{"compound": "As2GaKSr3Te2", "space_group": "P21/c", "method": "ML-r2SCAN+rVV10", "predicted band gap [eV]": 1.5}
{"compound": "Cu5Ge", "space_group": "Cmmm", "method": "ML-DFT (PBEsol)", "predicted band gap [eV]": 0.0}
{"compound": "Sr8As2N3", "space_group": "P3", "method": "ML-DFT (r2SCAN)", "predicted band gap [eV]": 0.0}
{"compound": "Ba3Mg5O22Sn3W3", "space_group": "C2/c", "method": "ML-r2SCAN+U", "predicted band gap [eV]": 1.8}